Estimates, from a fitted model

Table. ML-estimated elastic modulus [GPa].
Fm-3m Ti0.09V0.91C: 450
Cd2Ru: 110
EuFe6Sn4Zn: 140
F5GaH8NiO4: 55
NbRh2: 300
Mn2.9Li0.1SbC0.91: 150
LiMn0.04Pb0.96: 31
Be7ZnH6N4: 120
Ti0.79V0.21C: 470
Sr(HS)2: 27
HfC0.7252Au0.2417: 270
P21/c Cs6Ti2O7: 32
Tb0.16Dy1.84CdGe2: 130
Mn15Ge10.4Si15.6: 220
I0.2Cs0.8: 3.5
K4Ta6SnRu3O25: 150